Approximate values from a learned model for known or invented materials (not calculations).

With ML-PBEsol, we obtain for Hg₂O₇V₂ in Fd3̄m, No. 227 a bulk modulus of 185 GPa.

Calculations on AuRe₃Zr₄ in Fmmm, No. 69 with ML-r2SCAN yield a bulk modulus of 188 GPa.